A fitted model's guesses for materials that may not exist (not first-principles results).

Task: estimate the ML-r²SCAN result for a neutral Co vacancy in CoFe2N3 in Imm2 (Co-rich).
Answer: formation energy E_f 2.53 eV

Q: What does ML-r²SCAN give for a neutral O monovacancy (VO) in cubic NaZn₃Ti₂Ta₂O₁₂ in Pn3̄ (O-rich)?
A: The formation energy E_f is 5.33 eV.

Task: estimate the ML-r²SCAN result for a neutral Ir monovacancy (VIr) in monoclinic TaIrTe₄ in Cm (Ir-rich).
Answer: formation energy E_f 2.27 eV

Task: estimate the ML-r2SCAN+U result for a neutral O monovacancy (VO) in triclinic Li₂CoHf₄O₄(AsO₄)₄ in P1 (O-rich).
Answer: formation energy E_f 2.59 eV

Task: estimate the ML-r²SCAN result for a neutral C monovacancy (VC) in hexagonal Nb₄C₂SnP in P6̄m2 (C-rich).
Answer: formation energy E_f 1.65 eV

Q: What does ML-r²SCAN give for a neutral Zn vacancy in B2ZnAl3 in R-3m (Zn-rich)?
A: The formation energy E_f is 0.43 eV.

Task: estimate the ML-r2SCAN+rVV10 result for a neutral K monovacancy (VK) in tetragonal LiKGa₂Te₄ in I4̄ (K-rich).
Answer: formation energy E_f 3.08 eV

Q: What does ML-r²SCAN give for a neutral O monovacancy (VO) in orthorhombic Pr₂CuO₄ in Cmce (O-rich)?
A: The formation energy E_f is 3.03 eV.

Task: estimate the ML-r²SCAN result for a neutral Sn monovacancy (VSn) in orthorhombic ordered Sn₀.₇₅Ge₀.₂₅O₂ in Immm (Sn-rich).
Answer: formation energy E_f 11.81 eV

Task: estimate the ML-r2SCAN+U result for a neutral O vacancy in FeNi7O12 in Im-3 (O-rich).
Answer: formation energy E_f 1.65 eV

Task: estimate the ML-r²SCAN result for a neutral Sc monovacancy (VSc) in hexagonal Sc₁₀Ga₃Sb₃ in P6̄2m (Sc-rich).
Answer: formation energy E_f 1.74 eV

Q: What does ML-r²SCAN give for a neutral Zr monovacancy (VZr) in triclinic Li₆Zr₆HF₁₈ in P1 (Zr-rich)?
A: The formation energy E_f is 1.88 eV.

Task: estimate the ML-r²SCAN result for a neutral Ag monovacancy (v(Ag)) in monoclinic AgTiVO₅ in C2/c (Ag-rich).
Answer: formation energy E_f 1.08 eV

Q: What does ML-r²SCAN give for a neutral Tb monovacancy (VTb) in tetragonal TbPt₂Rh₂ in I4/mmm (Tb-rich)?
A: The formation energy E_f is 5.52 eV.

Q: What does ML-r2SCAN+rVV10 give for a neutral Se monovacancy (VSe) in rhombohedral BiScSe₃ in R3m (Se-rich)?
A: The formation energy E_f is 2.15 eV.

Task: estimate the ML-r²SCAN result for a neutral O monovacancy (VO) in tetragonal NbO(AsO₄) in P4/nmm (O-rich).
Answer: formation energy E_f 2.16 eV